PdBi₂/1L-PdSe₂
functional: ML-r2SCAN+rVV10 with HSE06 band edges
remark: this method failed a lab check
n-SBH: 0.62 eV